Surrogate-model predictions

Crystal & Theory & Remark & Result \\
\hline
Ir(001) on top of YSi(010) & surrogate r2SCAN+rVV10 & this method has passed no lab check, and failed one on pairs that react & ideal work of separation (W_sep) 4.02 J/m2 \\
orthorhombic Ba3P4(010) covered by tetragonal PtS(110) & surrogate r2SCAN+rVV10 & - & separation work 1.49 J/m2 \\
hexagonal MoSe2(0001) covered by hexagonal LaCu2(0001) & surrogate r2SCAN+rVV10 & this method failed a lab check: work of separation & separation work 1.09 J/m2 \\
rutile IrO2(100) covered by hexagonal Nb3Te4(10-10) & surrogate r2SCAN+rVV10 & - & separation work 2.21 J/m2 \\
Fd-3m ZnGa2O4(111) on C2/m BaBiO3(001) & surrogate r2SCAN+rVV10 & - & separation work 2.3 J/m2 \\
Pnma Sb2S3(100) on Pmmn CrSBr(001) & surrogate r2SCAN+rVV10 & - & separation work 0.17 J/m2 \\
hexagonal MoN(10-11) covered by orthorhombic ScSi(010) & surrogate r2SCAN+rVV10 & - & separation work 2.69 J/m2 \\
hexagonal NbSi2(0001) covered by hexagonal Hf(10-10) & surrogate r2SCAN+rVV10 & - & separation work 4.06 J/m2 \\